Estimated by a model fitted to DFT

Calculations on the tetragonal TiGa3 (101)/cubic strontium fluoride (110) interface with ML-predicted r2SCAN+rVV10 (remark: this method failed a lab check: work of separation) yield a work of separation per unit area of 0.4 J m-2. Calculations on I4/mmm MoSi2(101) on Cmcm YGe(010) with ML-predicted r2SCAN+rVV10 yield a work of separation per unit area of 2.7 J m-2. With ML-predicted r2SCAN+rVV10, we obtain for the bcc vanadium (111)/tetragonal tin (110) interface a work of separation per unit area of 3.3 J m-2. With ML-predicted r2SCAN+rVV10, we obtain for the trigonal Li2CeP2 (0001)/monoclinic scandium niobate (010) interface a work of separation per unit area of 0.7 J m-2.